Estimated by a model fitted to DFT

Within surrogate HSE06, the nearest-neighbour configuration of a single O interstitial and interstitial Na in polar orthorhombic HfO2 is found to have a binding energy (positive if they attract) (Na_i(+1) + O_i(-2) → Na_i–O_i(-1)) of 0.75 eV.